These calculated values have been blurred a little, so none is exact

CuAu-I ordered In$_{0.5}$Ga$_{0.5}$As, pair made of a C-on-As substitution and a C-on-As substitution, ordered alloy phase
functional: approximate HSE06
pairing energy ((C$_{\mathrm{As}}$–C$_{\mathrm{As}}$) (q = -2) formed from C$_{\mathrm{As}}$ (q = -1) + C$_{\mathrm{As}}$ (q = -1), positive means attraction): -0.12 eV

m-hafnium dioxide, pair made of a La-on-Hf substitution and a Si-on-Hf substitution
functional: approximate HSE06
remark: some electrons of La_Hf–Si_Hf(-3) may be the host's own; some electrons of Si_Hf(-2) may be the host's own
pairing energy ((La$_{\mathrm{Hf}}$–Si$_{\mathrm{Hf}}$) (q = -3) formed from La$_{\mathrm{Hf}}$ (q = -1) + Si$_{\mathrm{Hf}}$ (q = -2), positive means attraction): -0.23 eV

4H-silicon carbide in P6$_3$mc, no. 186, pair made of a B-on-C substitution and a Si vacancy
functional: approximate HSE06
remark: B_C–v_Si can rearrange into a lower defect; v_Si can rearrange into a lower defect
pairing energy ((B$_{\mathrm{C}}$–V$_{\mathrm{Si}}$) (q = +3) formed from B$_{\mathrm{C}}$ (q = +1) + V$_{\mathrm{Si}}$ (q = 0) + 2 h⁺, positive means attraction): 2.03 eV

cubic yttrium(III) oxide in Ia$\bar{3}$, no. 206, pair made of a Ca-on-Y substitution and a Si-on-Y substitution
functional: approximate HSE06
remark: the host may rearrange around Ca_Y–Si_Y(+2)
pairing energy ((Ca$_{\mathrm{Y}}$–Si$_{\mathrm{Y}}$) (q = +2) formed from Ca$_{\mathrm{Y}}$ (q = 0) + Si$_{\mathrm{Y}}$ (q = +2), positive means attraction): 0.86 eV

GaN (gallium(III) nitride), pair made of an Al-on-Ga substitution and a Mn-on-Ga substitution
functional: approximate HSE06
pairing energy (E$_F$ at midgap, positive means attraction): -0.06 eV

Si (silicon), pair made of substitutional Au and substitutional C
functional: approximate HSE06
pairing energy ((Au$_{\mathrm{Si}}$–C$_{\mathrm{Si}}$) (q = 0) formed from Au$_{\mathrm{Si}}$ (q = 0) + C$_{\mathrm{Si}}$ (q = 0), positive means attraction): 0.02 eV

low quartz (silicon dioxide), pair made of a Mg-on-Si substitution and an interstitial K atom
functional: approximate HSE06
pairing energy ((Mg$_{\mathrm{Si}}$–K$_{\mathrm{i}}$) (q = -1) formed from Mg$_{\mathrm{Si}}$ (q = -2) + K$_{\mathrm{i}}$ (q = +1), positive means attraction): 2.43 eV

α-aluminium oxide in R$\bar{3}$c, no. 167, pair made of a C-on-O substitution and an O vacancy
functional: approximate HSE06
remark: C_O–v_O(+5) can rearrange into a lower defect; C_O–v_O(+5) may not be converged
pairing energy ((C$_{\mathrm{O}}$–V$_{\mathrm{O}}$) (q = +5) formed from C$_{\mathrm{O}}$ (q = +3) + V$_{\mathrm{O}}$ (q = +2), positive means attraction): -1.29 eV